monoclinic Au2MgGe in P2_1/m; ML-DFT-HSE06; estimated VBM–CBM gap: 0.0 eV
orthorhombic BaLa4Se6 in Cmcm, (011)-oriented surface; ML-r2SCAN+rVV10; work function Φ: 3.4 eV
Sr3SiO(100)/hexagonal MoS2(0001) junction, fit 2; ML-r2SCAN+rVV10 (remark: this method failed a lab check); W_sep: 0.8 J/m^2
orthorhombic CaPdAu in Imma, Pd_Au–Au_Pd double antisite, charge: 0; ML-DFT-r2SCAN; defect formation energy E_form of a closely spaced antisite pair: 0.5 eV
NdRhO3(001)/Ga2AsP(100) [zincblende (110)] junction; ML-r2SCAN+rVV10 with HSE06 band edges (remark: 4f levels left out); hole barrier from the film into the substrate: -1.0 eV
FePt(001) contact to monoclinic ZrO2(110); ML-r2SCAN+rVV10 with HSE06 band edges (remark: this method failed a lab check); E_c − E_F at the interface: 1.3 eV
SrGe0.75Zr0.25O3/PbTiO3 interface, coherently strained to (001)-oriented SrTiO3; an ML model of a dielectric-dependent hybrid + spin-orbit coupling (remark: this method failed a lab check); electron barrier from the first layer into the second layer: -1.1 eV
amorphous Si65Al16B10Zr9 oxynitride with 45% N; ML-r2SCAN+rVV10 (remark: a learned potential made the glass); energy of formation: -2.1 eV atom⁻¹
tetragonal Cd3MgS4 in I-42m, (102)-oriented surface; ML-r2SCAN+rVV10; valence band maximum below the vacuum level: 6.4 eV
In(101) on IrO2(100) (rutile structure); ML-r2SCAN+rVV10 (remark: this method failed a lab check); W_sep: 2.5 J/m^2
monoclinic LiRh6In5 in C2/m; ML-DFT-r2SCAN; B_0: 161 GPa
In0.5625Al0.0625Ga0.375As/In0.125Al0.625Ga0.25As0.625Sb0.375 interface, coherently strained to (001)-oriented InAs0.75P0.25; ML-HSE06 + spin-orbit coupling (remark: this method failed a lab check); electron barrier from the first layer into the second layer: 0.9 eV
orthorhombic Ag2TeS3 in Cmc2_1; ML-r2SCAN+rVV10; effective mass of electrons: 1.1 m₀
β-Ga1.75Al0.25O3/β-Al1.25In0.25Ga0.5O3 interface, coherently strained to (001)-oriented β-In0.25Ga1.75O3; an ML model of a dielectric-dependent hybrid + spin-orbit coupling (remark: this method failed a lab check); electron barrier from the first layer into the second layer: 0.5 eV
trigonal ScCo2Sn2Hg2Bi5 in P-3m1; ML-DFT-HSE06; estimated VBM–CBM gap: 0.0 eV
F in hcp Co at 800 K; ML-DFT-r2SCAN; free energy of solute segregation to grain boundaries: -1.1 eV
monoclinic Ba2CeBe2As4 in C2/m, O_{As}; ML-r2SCAN+rVV10 with HSE06 band edges (remark: further charges may be stable); transition level ε(0/+1) measured from the VBM: 0.6 eV
monoclinic LiMg2Al2PTe4 in C2; ML-r2SCAN+rVV10; B_0: 42 GPa
La10In3As3 in P-62m; ML-DFT-r2SCAN; plasma energy: 1.5 eV
tetragonal YGa5 in P4mm; ML-DFT-r2SCAN; shear modulus μ: 24 GPa
tetragonal FrCs3H4 in I4/mmm; ML-r2SCAN+rVV10; effective mass of electrons: 0.5 m₀
trigonal AsTeCl in P3c1, Se_{As}; ML-DFT-HSE06 (remark: further charges may be stable); transition level ε(0/+1) measured from the VBM: 1.0 eV
I in Mo at 900 K; ML-DFT-r2SCAN; free energy of solute segregation to grain boundaries: -1.7 eV
trigonal YIn2N3 in P3_1; ML-DFT-r2SCAN; r2SCAN-BTE orientationally averaged lattice thermal conductivity at 300 K in the isotopically pure limit: 15 W/m·K
orthorhombic BaMgTe2 in Fdd2, T/K = 300; ML-r2SCAN+rVV10; lattice thermal conductivity without isotope scattering: 0.7 W/m·K
amorphous Ti51Hf35Ni7Al7 oxide; ML-r2SCAN+rVV10 (remark: a learned potential made the glass); energy of formation: -3.4 eV atom⁻¹
Mg2BeTe3 in Imm2; ML-DFT-HSE06; formation energy per atom: -0.8 eV atom⁻¹
non-crystalline Ge11Te72Se17; ML-r2SCAN+rVV10 (remark: a learned potential made the glass); energy of formation: 0.1 eV atom⁻¹
tetragonal Ba(O2)5 in P4/mcc; ML-DFT-PBEsol; static dielectric constant: 12
amorphous Al2O3 with a Ba3Zn overlayer; ML-DFT-r2SCAN (remark: a learned potential made the glass; this method failed a lab check); WF_eff: 3.3 eV
rhombohedral SrTiO3 in R-3; ML-r2SCAN+U and HSE06; electronic contribution to the dielectric constant: 4.0
monoclinic CoMg5 in C2/m; ML-DFT-r2SCAN; shear modulus μ: 30 GPa